Predictions of a model fitted to DFT for materials that may not exist (not simulated directly):

Within ML-r²SCAN+rVV10, amorphous aluminum silicon tin titanium oxynitride (Al₀.₇₈Si₀.₁₁Sn₀.₀₇Ti₀.₀₄O₁.₂₅₂N₀.₂₃₉) (remark: a learned potential made the glass) is found to have a formation energy of -2.75 eV per atom.
amorphous Ta₀.₇₉Bi₀.₁₃Ti₀.₀₈Ox was studied in ML-r²SCAN+rVV10 (remark: a learned potential made the glass), where its formation energy equals -2.90 eV per atom.